Estimated by a model fitted to DFT

Y(0001)/MgWO4(−111) stack; ML-predicted r²SCAN+rVV10 (remark: this method failed a lab check: a work of adhesion's change between two substrates); work of separation W_sep 2.7 J m⁻²
Al(001) on V-ended V2AlC(0001) (211 MAX structure); ML-predicted r²SCAN+rVV10 (remark: this method has passed no lab check, and failed one on pairs that react); work of separation W_sep 4.3 J m⁻²
P63/mcm Ti5Si3(10-10) on Pm-3m NbRh3(100); ML-predicted r²SCAN+rVV10; work of separation W_sep 5.1 J m⁻²
TiN(001) on Al2SiO5(001) (andalusite structure); ML-predicted r²SCAN+rVV10 (remark: this method failed a lab check: a work of adhesion's change between two substrates); work of separation W_sep 0.9 J m⁻²
SiO2(001) [I-42d] covered by Chevrel-phase Mo3Te4(01-12); ML-predicted r²SCAN+rVV10 (remark: this method failed a lab check: work of separation); work of separation W_sep 0.7 J m⁻²
Pm-3m LaPb3(110) on Pnnm RuP2(010); ML-predicted r²SCAN+rVV10 (remark: this method failed a lab check: work of separation); work of separation W_sep 1.9 J m⁻²
hexagonal Hf(10-10) covered by fcc Cu(100); ML-predicted r²SCAN+rVV10; work of separation W_sep 3.7 J m⁻²
matlockite-type BaHCl(001) covered by hexagonal YSi2(10-10); ML-predicted r²SCAN+rVV10 (remark: this method failed a lab check: work of separation); work of separation W_sep 0.3 J m⁻²
cubic ZrRu(100) covered by monoclinic TaAs2(20-1); ML-predicted r²SCAN+rVV10; work of separation W_sep 3.8 J m⁻²
R-3m PdCoO2(01-12) on P-6m2 MoC(10-10); ML-predicted r²SCAN+rVV10; work of separation W_sep 2.8 J m⁻²
rhombohedral CuAlO2(01-12) covered by orthorhombic Pb2OClF(010); ML-predicted r²SCAN+rVV10; work of separation W_sep 0.6 J m⁻²
D8m W5Si3(110) covered by CsCl-type YAg(100); ML-predicted r²SCAN+rVV10; work of separation W_sep 3.4 J m⁻²
anti-K2NiF4-type Ca4P2O(001) covered by B3 AlSb(110); ML-predicted r²SCAN+rVV10; work of separation W_sep 0.6 J m⁻²
rhombohedral NaTmS2(0001) covered by cubic PbTe(100); ML-predicted r²SCAN+rVV10; work of separation W_sep 0.4 J m⁻²
P4/mmm CuAu(001) on P6/mmm YCo5(10-10); ML-predicted r²SCAN+rVV10; work of separation W_sep 3.8 J m⁻²
CrVO4-type InVO4(001) covered by 3C-Ag(111); ML-predicted r²SCAN+rVV10 (remark: this method failed a lab check: work of separation); work of separation W_sep 1.4 J m⁻²